Task: estimate the ML-r2SCAN+rVV10 result for barium molybdate (101)/tetragonal yttrium disilicide (001) (remark: this method failed a lab check).
Answer: ideal work of separation (W_sep) 0.55 J/m²

Q: What does ML-r2SCAN+rVV10 give for Co₂AlSi₂(11-20)/RbLuSe₂(11-20), coincidence cell 2 (remark: this method failed a lab check)?
A: The ideal work of separation (W_sep) is 0.84 J/m².

Q: What does ML-r2SCAN+rVV10 give for silver thiophosphate (010)/sodium selenide (111) (remark: this method failed a lab check)?
A: The ideal work of separation (W_sep) is 0.34 J/m².

Q: What does ML-r2SCAN+rVV10 give for ScPt(110)/hexagonal lanthanum(0001) (remark: this method failed a lab check)?
A: The ideal work of separation (W_sep) is 2.19 J/m².

Task: estimate the ML-r2SCAN+rVV10 result for KDyS₂(10-14)/beryllium telluride (110) (remark: this method failed a lab check).
Answer: ideal work of separation (W_sep) 0.41 J/m²

Task: estimate the ML-r2SCAN+rVV10 result for cubic strontium zirconate (110)/BaTiSi₃O₉(11-20) (remark: this method failed a lab check).
Answer: ideal work of separation (W_sep) 1.85 J/m²

Task: estimate the ML-r2SCAN+rVV10 result for P-3m1 Ta2C(01-11) on Fm-3m SrF2(111), fit 2 (remark: this method failed a lab check).
Answer: ideal work of separation (W_sep) 0.75 J/m²

Q: What does ML-r2SCAN+rVV10 give for titanium dioxide (112) (I4₁/amd)/barium aluminate (0001) (remark: this method failed a lab check)?
A: The ideal work of separation (W_sep) is 1.62 J/m².

Q: What does ML-r2SCAN+rVV10 give for Ga₂AsP(001) [zincblende (100)]/tin telluride (100) (remark: this method failed a lab check)?
A: The ideal work of separation (W_sep) is 0.71 J/m².

Task: estimate the ML-r2SCAN+rVV10 result for Pm-3m PaIr3(100) on C2/c BiO2(100) (remark: this method failed a lab check).
Answer: ideal work of separation (W_sep) 3.18 J/m²

Task: estimate the ML-r2SCAN+rVV10 result for HoRh(110)/RbErS₂(10-11) (remark: this method failed a lab check).
Answer: ideal work of separation (W_sep) 0.87 J/m²

Task: estimate the ML-r2SCAN+rVV10 result for nickel monoboride (010)/InGaP₂(001) [zincblende (100)] (remark: this method failed a lab check).
Answer: ideal work of separation (W_sep) 1.59 J/m²

Q: What does ML-r2SCAN+rVV10 give for P63/mmc Os(0001) on Ia-3 Sc2O3(100) (remark: this method failed a lab check)?
A: The ideal work of separation (W_sep) is 1.37 J/m².

Q: What does ML-r2SCAN+rVV10 give for Fd-3m MgRh2O4(100) on F-43m InAs(100) (remark: this method failed a lab check)?
A: The ideal work of separation (W_sep) is 2.86 J/m².

Q: What does ML-r2SCAN+rVV10 give for ruthenium aluminide (111)/hexagonal molybdenum ditelluride (0001) (remark: this method failed a lab check)?
A: The ideal work of separation (W_sep) is 1.73 J/m².

Q: What does ML-r2SCAN+rVV10 give for antimony(0001)/Hg₂GeSe₄(210) (remark: this method failed a lab check)?
A: The ideal work of separation (W_sep) is 0.39 J/m².

Q: What does ML-r2SCAN+rVV10 give for iron diarsenide (101)/hexagonal molybdenum ditelluride (0001) (remark: this method failed a lab check)?
A: The ideal work of separation (W_sep) is 0.64 J/m².

Task: estimate the ML-r2SCAN+rVV10 result for Im-3m Li(111) on P-3m1 Sm2O2S(01-11) (remark: this method failed a lab check).
Answer: ideal work of separation (W_sep) 0.87 J/m²

Task: estimate the ML-r2SCAN+rVV10 result for MgAl₂C₂(0001)/potassium iodide (100) (remark: this method failed a lab check).
Answer: ideal work of separation (W_sep) 0.26 J/m²

Task: estimate the ML-r2SCAN+rVV10 result for Fd-3m YRh2(111) on P21/c Ca3WO6(001) (remark: this method failed a lab check).
Answer: ideal work of separation (W_sep) 2.48 J/m²

Task: estimate the ML-r2SCAN+rVV10 result for body-centered cubic tungsten(110)/cubic cadmium sulfide (110) (remark: this method failed a lab check).
Answer: ideal work of separation (W_sep) 2.21 J/m²

Q: What does ML-r2SCAN+rVV10 give for niobium phosphide (001)/rhombohedral barium titanate (11-20), coincidence cell 2 (remark: this method failed a lab check)?
A: The ideal work of separation (W_sep) is 2.24 J/m².

Task: estimate the ML-r2SCAN+rVV10 result for Pt₃Ge(112)/Hf₅Ge₃(0001) (remark: this method failed a lab check).
Answer: ideal work of separation (W_sep) 5.09 J/m²

Task: estimate the ML-r2SCAN+rVV10 result for magnesium oxide (100)/rubidium telluride (110), coincidence cell 2 (remark: this method failed a lab check).
Answer: ideal work of separation (W_sep) 0.27 J/m²